{"compound": "ZnMg2As2", "space_group": "#156", "method": "ML-HSE06", "predicted bandgap [eV]": 1.17}
{"compound": "ZrSrCs2O4", "space_group": "#10", "method": "ML-HSE06", "predicted bandgap [eV]": 3.94}
{"compound": "RhGaZn3Tl3MgF18", "space_group": "#1", "method": "ML-HSE06", "predicted bandgap [eV]": 2.25}
{"compound": "Sn2Ni3Se2", "space_group": "#166", "method": "ML-HSE06", "predicted bandgap [eV]": 0.00}
{"compound": "La2Ge4CN6", "space_group": "#62", "method": "ML-HSE06", "predicted bandgap [eV]": 3.41}
{"compound": "Cr4MnN4", "space_group": "#10", "method": "ML-HSE06", "predicted bandgap [eV]": 0.00}
{"compound": "Ba2Zr3PuF20", "space_group": "P21/c", "method": "ML-HSE06", "predicted bandgap [eV]": 4.44}
{"compound": "NaTi2(AsO4)3", "space_group": "R-3", "method": "ML-DD-r²SCANH with spin-orbit coupling", "predicted bandgap [eV]": 6.10}